Estimates from a network trained on simulations.

Within ML-r2SCAN, AlSi2Ni4As4 (Fm-3m) is found to have an imaginary dielectric function ε_2 (interband only) at 3 eV of 18.7.

Sc2PdAl (Fm-3m) was studied in ML-r2SCAN, where its imaginary dielectric function ε_2 (interband only) at 3 eV equals 10.0.

CsPtGe (Cmce) was studied in ML-r2SCAN, where its imaginary dielectric function ε_2 (interband only) at 3 eV equals 7.8.

Within ML-r2SCAN, PdNiGe2 (P21/m) is found to have an imaginary dielectric function ε_2 (interband only) at 3 eV of 14.3.

Within ML-r2SCAN, Y3SnB (Pm-3m) is found to have an imaginary dielectric function ε_2 (interband only) at 3 eV of 13.4.

Y3Mn7Zn2 (R-3m) was studied in ML-r2SCAN, where its imaginary dielectric function ε_2 (interband only) at 3 eV equals 10.9.

Ca3AuBa8 (R3m) was studied in ML-r2SCAN, where its imaginary dielectric function ε_2 (interband only) at 3 eV equals 2.77.

Y4IrZn3 (I-42m) was studied in ML-r2SCAN, where its imaginary dielectric function ε_2 (interband only) at 3 eV equals 11.0.